A fitted model's guesses (not first-principles results)

formula	symmetry	system	functional	electron effective mass [m0]
orthorhombic Cu2YB7O14	Pmn21	-	ML-DFT-r2SCAN	15.1
hexagonal CsAs4O6Br	P6/mmm	-	ML-r2SCAN+rVV10	0.61
monoclinic MgAl4O9	P2/c	-	ML-r2SCAN+U	2.59
CaV4Ga12Te3Se17	Amm2	carriers: electrons	ML-HSE06 with spin-orbit coupling where it matters, over all directions	0.75
trigonal MnMgCs2F6	P-3m1	-	ML-DFT-r2SCAN	0.58
CsRbCa2As2	Cm	-	ML-r2SCAN+rVV10	0.30
tetragonal PuRa2S6	P42/nmc	-	ML-r2SCAN+rVV10	8.8
monoclinic TaSr6SbO11	Cm	-	ML-DFT-r2SCAN	0.59
triclinic NpKH2Cl8	P-1	-	ML-r2SCAN+rVV10	19.2
tetragonal ReTb2O5	I4/m	-	ML-HSE06 with spin-orbit coupling where it matters, over all directions	1.53
triclinic C18H28CuF2N4O6	P-1	-	ML-r2SCAN+rVV10	32
orthorhombic Ti7MnRa6Ba2O22	Cmm2	-	ML-r2SCAN+U	1.50
tetragonal ordered CdSe0.5S0.5	P-4m2	-	ML-r2SCAN+rVV10	0.129
TlSmMo2O8	Pbcn	-	ML-DFT-r2SCAN	2.24
SrMgUO5	C2/c	-	ML-DFT-r2SCAN	30
orthorhombic Si3BP5	Fmm2	-	ML-r2SCAN+rVV10	0.33
Ca3GeO4(O2)	Cmc21	-	ML-r2SCAN+rVV10	1.10
trigonal FeGa2MnS5	P-3m1	-	ML-r2SCAN+rVV10	3.0
orthorhombic NiLiBa3O5	Immm	-	ML-r2SCAN+U	5.1
orthorhombic PbCuHf9O21	Pnma	-	ML-DFT-r2SCAN	3.3
CaMg3Te4	P-3m1	-	ML-r2SCAN+rVV10	0.41
Pr4Si3Se12	R3c	-	ML-DFT-r2SCAN	2.00
monoclinic CaGeSe3	P21/c	-	ML-r2SCAN+rVV10	0.84
Dy(NO3)3	P21/c	-	ML-r2SCAN+rVV10	3.9
cubic CsSiAsTe	P-43m	-	ML-r2SCAN+rVV10	0.57
monoclinic PuSr2NaO6	P21/c	-	ML-DFT-r2SCAN	28
ZnAl16Sn7O32	Pm	-	ML-DFT-r2SCAN	1.13
monoclinic PdSrBaO3	C2/m	-	ML-DFT-r2SCAN	0.47
monoclinic OsSr3O6	P21/c	-	ML-DFT-r2SCAN	4.4
triclinic Li2SiPtPbBr11	P-1	-	ML-r2SCAN+rVV10	3.9
triclinic C36H34CoN2O6	P-1	-	ML-r2SCAN+rVV10	8.2
triclinic C15H10BAuF2N2	P-1	-	ML-r2SCAN+rVV10	3.8